Every entry in this file is a machine-learned estimate of what the listed functional would return, not a calculated or measured result. Some random noise has been added.

Method: ML-estimated HSE; property: association energy for neutral defects (isolated defects minus complex); structure: the Cl–S complex (Cl_O–S_O) in zircon-type hafnium orthosilicate; value: about -0.1 eV.
According to ML-estimated r2SCAN+rVV10, the relaxed interfacial work of separation for Be(0001) on MoB2(10-14) with 5.7 atoms/nm² of Ti trapped beneath the film (remark: this method has passed no lab check, and failed one on pairs that react) equals 2.7 J m-2.
The value we adopt for the ML-estimated HSE pairing energy (neutral pair from neutral constituents, > 0 is attractive) of vanadium at an interstitial site next to Ru at an interstitial site in m-hafnium oxide is 0.8 eV.
The entry for In on Si's site next to interstitial C in zinc-blende SiGe (F-43m, an ordered alloy) records the ML-estimated HSE binding energy Eb (energy released on pairing) for neutral defects as 1.02 eV.
ML-estimated r²SCAN predicts the relaxed work of separation for Li2O(110) coated with Pt(001), with H at a coverage of 0.58 ML at the boundary (remark: not checked against measurements) to be about 0.92 J m-2.
Entry for Ag(111) on rock salt-type TaN(001) with an amount of H equivalent to 0.94 ML between them (remark: not checked against measurements): ML-estimated r²SCAN work of adhesion (energy per area to part the interface into relaxed surfaces, leaving the impurity where the energy is lower) = 0.6 J m-2.
